# Output of a DFT surrogate

1. Pt2InTe3 [P-3m1]: ML-r²SCAN+rVV10 interband ε2 (3 eV) 14
2. Y₄In₃Ga₈Pt₉ [Fmm2]: ML-r2SCAN meta-GGA interband ε2 (3 eV) 12
3. LuCa₄Pd [Immm]: ML-r2SCAN meta-GGA interband ε2 (3 eV) 3.2
4. SrIn₄Ga₇CuBi₂ [Cmmm]: ML-r2SCAN meta-GGA interband ε2 (3 eV) 11